Surrogate-model predictions

When a nearest-neighbor Te_N–Va_Ga pair in hexagonal gallium nitride is calculated with surrogate HSE06 (remark: shallow levels aren't counted), the transition level above valence band (0/-1) is 2.19 eV. When iron diffusing interstitially in carbon (C) (space group Fd-3m) (diamond-cubic, neutral) is calculated with ML-r2SCAN, the migration barrier is 1.25 eV. When As on Si's site next to Sr on Si's site in alpha-quartz SiO2 (space group P3221) is calculated with ML-HSE06, the binding energy (positive if they attract) (As_Si(+1) + Sr_Si(-1) → As_Si–Sr_Si(0)) is 1.78 eV. We ran ML-predicted HSE06 on a nearest-neighbor Ag_Si–Be_Si pair in zirconium silicate (ZrSiO4) (space group I41/amd) (remark: shallow levels aren't counted) and found that its transition level above valence band (-4/-5) is 3.8 eV. When As migration by the interstitial mechanism in HfSiO4 (space group I41/amd) (zircon-type, charge +5) is calculated with estimated HSE06, the migration barrier is 1.49 eV. When B on Mg's site next to S on O's site in MgO (space group Fm-3m) is calculated with ML-predicted HSE06 (remark: shallow levels aren't counted), the transition level above valence band (0/-1) is 5.99 eV. We ran ML-estimated r2SCAN on Bi migration by the interstitial mechanism in CdTe (space group F-43m) (zinc-blende, charge -1) and found that its migration barrier is 0.91 eV. When a nearest-neighbor Sn_Zr–Va_Zr pair in monoclinic zirconia (space group P21/c) is calculated with ML-HSE06 (remark: shallow levels aren't counted), the transition level above valence band (-1/-2) is 2 eV. When a nearest-neighbor La_Al–Te_O pair in sapphire (alumina) is calculated with ML-predicted HSE06 (remark: shallow levels aren't counted), the transition level above valence band (+4/+3) is 0.78 eV. When P on Sc's site next to interstitial F in cubic Sc2O3 (space group Ia-3) is calculated with estimated HSE06 (remark: shallow levels aren't counted), the transition level above valence band (+2/+1) is 0.6 eV. When a nearest-neighbor Lu_Zn–Va_Te pair in cubic zinc telluride is calculated with ML-predicted HSE06, the binding energy (positive if they attract) (Lu_Zn(+1) + v_Te(0) → Lu_Zn–v_Te(+1)) is 0.64 eV. We ran surrogate HSE06 on a nearest-neighbor Si_B–Ti_B pair in h-boron nitride (space group P63/mmc) and found that its binding energy (positive if they attract) (between neutral defects) is 1 eV. When F on O's site next to interstitial Cl in cubic Y2O3 (space group Ia-3) is calculated with ML-HSE06, the binding energy (positive if they attract) (F_O(+1) + Cl_i(+2) → F_O–Cl_i(+3)) is -0.31 eV. We ran surrogate r2SCAN on platinum diffusing interstitially in IGZO (InGaZnO4) (space group P2/m) (ordered crystalline, neutral) and found that its migration barrier is 1.13 eV. When Ga on Hf's site next to Sc on Zr's site in HfZrO4 (space group Pc) (an ordered alloy) is calculated with ML-estimated HSE06, the binding energy (positive if they attract) (Ga_Hf(0) + Sc_Zr(0) → Ga_Hf–Sc_Zr(0)) is 0.81 eV. We ran ML-predicted HSE06 on a nearest-neighbor Pt_Si–Be_i pair in c-silicon and found that its binding energy (positive if they attract) (Fermi level at the conduction band's bottom) is 1.17 eV. We ran surrogate HSE06 on a nearest-neighbor Cl_i–Cu_i pair in B4 zinc oxide and found that its binding energy (positive if they attract) (Cl_i(+1) + Cu_i(+2) → Cl_i–Cu_i(+3)) is -0.79 eV. We ran ML-estimated HSE06 on a nearest-neighbor In_Ti–Zn_Ti pair in rutile (titanium dioxide) and found that its binding energy (positive if they attract) (between neutral defects) is 0.42 eV. When a nearest-neighbor N_i–O_i pair in beta-silicon nitride (space group P63/m) is calculated with ML-predicted HSE06, the binding energy (positive if they attract) (N_i(0) + O_i(0) → N_i–O_i(0)) is 1.85 eV. We ran surrogate HSE06 on Al on Zn's site next to B on Zn's site in zinc-blende ZnS (space group F-43m) (remark: shallow levels aren't counted) and found that its transition level above valence band (+2/0) is 2.7 eV. We ran ML-predicted HSE06 on a nearest-neighbor Br_P–Zn_Ga pair in zincblende gallium phosphide and found that its binding energy (positive if they attract) (Fermi level at mid-gap) is 1.09 eV. When a nearest-neighbor Mn_i–Ni_i pair in diamond-cubic germanium (space group Fd-3m) is calculated with ML-estimated HSE06, the binding energy (positive if they attract) (Fermi level at mid-gap) is 0.32 eV. We ran ML-predicted HSE06 on a nearest-neighbor Fe_Hf–S_O pair in baddeleyite-type hafnium oxide (remark: shallow levels aren't counted) and found that its transition level above valence band (+5/+4) is 1.08 eV. When a nearest-neighbor S_O–Va_Si pair in sinoite (disilicon dinitride oxide) is calculated with estimated HSE06, the binding energy (positive if they attract) (between neutral defects) is 4.85 eV. We ran estimated HSE06 on a nearest-neighbor Ga_P–N_P pair in zincblende indium phosphide and found that its binding energy (positive if they attract) (Ga_P(+2) + N_P(0) → Ga_P–N_P(+2)) is 0.46 eV. We ran estimated HSE06 on Li on La's site next to Mg on La's site in hexagonal La2O3 (space group P-3m1) and found that its binding energy (positive if they attract) (Li_La(0) + Mg_La(+1) → Li_La–Mg_La(+1)) is 1.07 eV. When a nearest-neighbor Fe_i–O_i pair in 4H-silicon carbide is calculated with ML-predicted HSE06, the binding energy (positive if they attract) (Fermi level at the valence band's top) is 0.83 eV. We ran ML-estimated HSE06 on a nearest-neighbor B_Mo–Mg_Mo pair in molybdenite (molybdenum disulfide) (space group P63/mmc) (remark: shallow levels aren't counted) and found that its transition level above valence band (-2/-3) is 1.12 eV. When a nearest-neighbor Cl_O–W_In pair in bixbyite indium oxide (space group Ia-3) is calculated with ML-predicted HSE06, the binding energy (positive if they attract) (between neutral defects) is -0.73 eV. We ran ML-predicted HSE06 on a nearest-neighbor Be_Ga–H_i pair in zincblende gallium arsenide and found that its binding energy (positive if they attract) (Be_Ga(-1) + H_i(+1) → Be_Ga–H_i(0)) is 0.74 eV. We ran estimated HSE06 on cobalt diffusing interstitially in lanthanum aluminate (LaAlO3) (space group R-3c) (rhombohedral, +2 charge state) and found that its migration barrier is 2.4 eV. We ran estimated r2SCAN on manganese diffusing interstitially in tin dioxide (SnO2) (space group P42/mnm) (rutile, +4 charge state) and found that its migration barrier is 1.16 eV.